Machine-learning estimates, not calculations

{"formula": "monoclinic ZrO2", "sg": "P21/c", "case": "W on Zr's site next to interstitial Li", "xc": "surrogate DFT-HSE06", "remark": "shallow levels aren't counted", "(−/2−) charge transition level above the VBM [eV]": 5.16}
{"formula": "ordered zinc-blende Si₀.₅Ge₀.₅", "case": "Re hopping between interstitial positions, q = 0", "xc": "ML-DFT-r2SCAN", "migration barrier [eV]": 1.34}
{"formula": "gallium nitride GaN", "case": "Ge dopant on a Ga site complexed with a Ga-on-N antisite", "xc": "ML-DFT-HSE06", "binding energy (energy released on pairing) for Ga_N⁺ + Ge_Ga⁺ → (Ga_N-Ge_Ga)²⁺ [eV]": 0.07}
{"formula": "α-Al₂O₃", "sg": "R-3c, No. 167", "case": "Hf dopant on an Al site complexed with an Ag dopant on an Al site", "xc": "ML-DFT-HSE06", "binding energy (energy released on pairing) for p-type limit, E_F = E_v [eV]": -0.26}
{"formula": "HfO2", "sg": "Pca21", "case": "Lu on Hf's site next to Ta on Hf's site", "xc": "surrogate DFT-HSE06", "binding energy (energy released on pairing) for Lu_Hf⁻ + Ta_Hf⁵⁻ → (Lu_Hf-Ta_Hf)⁶⁻ [eV]": -0.5}
{"formula": "alpha-quartz GeO₂", "case": "C in an interstitial position complexed with a C dopant on a Ge site", "xc": "ML-predicted DFT-HSE06", "binding energy (energy released on pairing) for E_F = E_v + E_g/2 [eV]": 2.7}
{"formula": "Ge", "case": "Co in an interstitial position complexed with substitutional Sn", "xc": "estimated DFT-HSE06", "binding energy (energy released on pairing) for Sn_Ge⁰ + Coᵢ⁺ → (Sn_Ge-Coᵢ)⁺ [eV]": -0.02}
{"formula": "anatase TiO2", "sg": "I41/amd", "case": "Al on Ti's site next to Te on O's site", "xc": "estimated DFT-HSE06", "remark": "shallow levels aren't counted", "(7+/5+) charge transition level above the VBM [eV]": 1.03}
{"formula": "indium phosphide InP", "case": "N dopant on a P site complexed with a F dopant on a P site", "xc": "ML-predicted DFT-HSE06", "remark": "shallow levels aren't counted", "(+/0) charge transition level above the VBM [eV]": 0.94}
{"formula": "calcium fluoride CaF₂", "sg": "Fm-3m, No. 225", "case": "Sr dopant on a Ca site complexed with an In dopant on a Ca site", "xc": "estimated DFT-HSE06", "binding energy (energy released on pairing) for In_Ca⁺ + Sr_Ca⁺ → (In_Ca-Sr_Ca)²⁺ [eV]": -0.14}
{"formula": "zircon-type ZrSiO₄", "case": "In hopping between interstitial positions, q = +3", "xc": "ML-estimated DFT-HSE06", "migration barrier [eV]": 0.41}
{"formula": "tetragonal SrTiO3", "sg": "I4/mcm", "case": "Be on Sr's site next to Te on O's site", "xc": "ML-DFT-HSE06", "remark": "shallow levels aren't counted", "(4+/2+) charge transition level below the CBM [eV]": 2.24}
{"formula": "bixbyite Y₂O₃", "case": "migration of the Li_Y–Vac_Y pair, q = -5", "xc": "estimated DFT-r2SCAN", "migration barrier [eV]": 1.89}
{"formula": "zinc telluride ZnTe", "case": "migration of the W_Zn–Vac_Zn pair, q = -2", "xc": "ML-DFT-HSE06", "migration barrier [eV]": 1.67}
{"formula": "2H-MoS₂", "sg": "P6₃/mmc, No. 194", "case": "Li in an interstitial position complexed with a S vacancy defect", "xc": "surrogate DFT-HSE06", "binding energy (energy released on pairing) for Vac_S²⁻ + Liᵢ⁺ → (Vac_S-Liᵢ)⁻ [eV]": 1.3}
{"formula": "2H-WSe₂", "case": "P dopant on a Se site complexed with a Lu dopant on a W site", "xc": "ML-DFT-HSE06", "remark": "shallow levels aren't counted", "(+/0) charge transition level above the VBM [eV]": 0.05}
{"formula": "c-In₂O₃", "case": "In vacancy defect complexed with a P dopant on an In site", "xc": "ML-DFT-HSE06", "binding energy (energy released on pairing) for Fermi level at the host's own trapped hole's level [eV]": 0.43}
{"formula": "C", "sg": "Fd-3m", "case": "As on C's site next to interstitial Cl", "xc": "ML-estimated DFT-HSE06", "binding energy (energy released on pairing) for As_C⁰ + Clᵢ⁻ → (As_C-Clᵢ)⁻ [eV]": 1.72}
{"formula": "Si₂N₂O", "sg": "Cmc2₁, No. 36", "case": "Se dopant on an O site complexed with a N-on-O antisite", "xc": "estimated DFT-HSE06", "binding energy (energy released on pairing) for N_O⁺ + Se_O⁺ → (N_O-Se_O)²⁺ [eV]": 1.06}
{"formula": "rock-salt TaC", "case": "migration of the Pt_C–Vac_C pair", "xc": "surrogate DFT-r2SCAN", "migration barrier [eV]": 3.95}
{"formula": "hexagonal La2O3", "sg": "P-3m1", "case": "Ca on La's site next to Si on O's site", "xc": "surrogate DFT-HSE06", "remark": "shallow levels aren't counted", "(5+/3+) charge transition level above the VBM [eV]": 2.46}
{"formula": "MgO", "sg": "Fm-3m", "case": "Ca on Mg's site next to Zr on Mg's site", "xc": "estimated DFT-HSE06", "remark": "shallow levels aren't counted", "(2+/+) charge transition level above the VBM [eV]": 4.68}
{"formula": "zinc oxide ZnO", "case": "Li in an interstitial position complexed with a Mn dopant on a Zn site", "xc": "estimated DFT-HSE06", "binding energy (energy released on pairing) for Mn_Zn⁰ + Liᵢ⁺ → (Mn_Zn-Liᵢ)⁺ [eV]": 0.08}
{"formula": "3C-SiC", "case": "migration of the F_C–Vac_C pair, q = +1", "xc": "ML-predicted DFT-HSE06", "migration barrier [eV]": 4.04}
{"formula": "CuAu-type In₀.₅Ga₀.₅As", "case": "P dopant on a Ga site complexed with a F dopant on an As site, ordered alloy", "xc": "ML-DFT-HSE06", "binding energy (energy released on pairing) for F_As⁰ + P_Ga²⁺ → (F_As-P_Ga)²⁺ [eV]": 1.2}
{"formula": "ordered Hf₀.₅Zr₀.₅O₂", "sg": "Pc, No. 7", "case": "Ta dopant on a Zr site complexed with a Mg dopant on a Hf site, ordered alloy", "xc": "ML-DFT-HSE06", "remark": "shallow levels aren't counted", "(3−/5−) charge transition level below the CBM [eV]": 0.1}
{"formula": "cubic BAs", "sg": "F-43m, No. 216", "case": "W dopant on a B site complexed with a W dopant on a B site", "xc": "ML-estimated DFT-HSE06", "remark": "shallow levels aren't counted", "(3+/2+) charge transition level above the VBM [eV]": 0.26}
{"formula": "β-Si₃N₄", "case": "Y dopant on a Si site complexed with a Nb dopant on a Si site", "xc": "estimated DFT-HSE06", "remark": "shallow levels aren't counted", "(−/2−) charge transition level above the VBM [eV]": 4.69}
{"formula": "BN", "sg": "F-43m, No. 216", "case": "Cr in an interstitial position complexed with a C dopant on a B site", "xc": "ML-estimated DFT-HSE06", "binding energy (energy released on pairing) for C_B⁺ + Crᵢ⁰ → (C_B-Crᵢ)⁺ [eV]": 1.51}
{"formula": "Si", "case": "Na in an interstitial position complexed with Cl in an interstitial position", "xc": "surrogate DFT-HSE06", "remark": "shallow levels aren't counted", "(+/0) charge transition level above the VBM [eV]": 0.86}
{"formula": "gallium antimonide GaSb", "case": "Na dopant on a Ga site complexed with a B dopant on a Ga site", "xc": "ML-predicted DFT-HSE06", "binding energy (energy released on pairing) for E_F = E_v + E_g/2 [eV]": 0.19}
{"formula": "alpha-quartz SiO₂", "case": "K in an interstitial position complexed with H in an interstitial position", "xc": "surrogate DFT-HSE06", "binding energy (energy released on pairing) for neutral pair from neutral constituents [eV]": 4.64}